Surrogate-model predictions

With estimated r2SCAN+rVV10, we obtain for Pm-3m TbHg(100)/R-3m PtCoO2(0001) a work of separation of 5.6 J/m².
Calculations on Im-3m Nb(100)/Im-3m V(100) with estimated r2SCAN+rVV10 yield a work of separation of 4.31 J/m².
With estimated r2SCAN+rVV10, we obtain for P63/mmc SrIn2P2(10-10)/Fm-3m SrF2(110) a work of separation of 0.41 J/m².
Calculations on I4/mmm TiH2(101) on P63/mmc Zr(10-10) with estimated r2SCAN+rVV10 yield a work of separation of 3.01 J/m².
With estimated r2SCAN+rVV10, we obtain for Fd-3m HfMo2(110) on R-3 ZnTiO3(10-14) (remark: this method failed a lab check: work of separation) a work of separation of 3.2 J/m².
Calculations on Pm-3m LuMg(110)/F-43m YPtSb(110) with estimated r2SCAN+rVV10 (remark: this method failed a lab check: work of separation) yield a work of separation of 2.36 J/m².
Calculations on Fm-3m Cu(100)/P-421c Pd4Se(100) with estimated r2SCAN+rVV10 yield a work of separation of 3.59 J/m².
Calculations on Im-3m Mo(111)/Cmc21 MoP2(021) with estimated r2SCAN+rVV10 yield a work of separation of 3.63 J/m².
With estimated r2SCAN+rVV10, we obtain for P-3m1 PtSe2(0001)/R-3m GeSb2Te4(0001) (remark: this method failed a lab check: work of separation) a work of separation of 0.31 J/m².
Calculations on P63/mmc Cd(0001)/Fm-3m PrN(100) with estimated r2SCAN+rVV10 (remark: this method failed a lab check: work of separation) yield a work of separation of 0.87 J/m².
Calculations on I4/mmm In(001)/R-3m BaTiF6(10-10) with estimated r2SCAN+rVV10 (remark: this method failed a lab check: work of separation) yield a work of separation of 0.22 J/m².
Calculations on P63mc InN(10-10)/C2/m AlNbO4(20-1) with estimated r2SCAN+rVV10 yield a work of separation of 0.79 J/m².
Calculations on Fd-3m C(110) on Im-3 CoSb3(110) with estimated r2SCAN+rVV10 yield a work of separation of 2.66 J/m².
With estimated r2SCAN+rVV10, we obtain for Pm-3m KMgH3(110)/P4mm BaTiO3(110) a work of separation of 2.12 J/m².
Calculations on P6/mmm TaB2(10-11)/R-3m La2GeI2(0001) with estimated r2SCAN+rVV10 (remark: this method failed a lab check: work of separation) yield a work of separation of 0.34 J/m².
Calculations on I4/m Ti5Te4(110) on P63/mmc Tc(0001) with estimated r2SCAN+rVV10 yield a work of separation of 2.38 J/m².
Calculations on Pm-3m PdCu3(100) on Fd-3m Si(100) with estimated r2SCAN+rVV10 (remark: this method failed a lab check: work of separation) yield a work of separation of 4.13 J/m².
Calculations on C2/m Ta2Te3(20-1)/Fm-3m Co2MnSn(111) with estimated r2SCAN+rVV10 yield a work of separation of 1.57 J/m².
Calculations on P-3m1 Hf2N2S(0001) on I41/amd ThSiO4(100) with estimated r2SCAN+rVV10 yield a work of separation of 1.55 J/m².
Calculations on R3m GeTe(11-20)/Fm-3m Cs2ZrCl6(100) with estimated r2SCAN+rVV10 yield a work of separation of 0.16 J/m².
With estimated r2SCAN+rVV10, we obtain for Pca21 CoAsS(010)/C2/m Al2O3(100) a work of separation of 0.43 J/m².
With estimated r2SCAN+rVV10, we obtain for Pm-3m TmAu(110) on Pm-3m CoGa(111) a work of separation of 3.33 J/m².
With estimated r2SCAN+rVV10, we obtain for R-3m Bi3Se4(0001)/P63/mmc MnTe(0001) (remark: this method failed a lab check: work of separation) a work of separation of 0.41 J/m².
Calculations on F-43m YNiSb(110)/F-43m ZnSe(110) with estimated r2SCAN+rVV10 yield a work of separation of 1.14 J/m².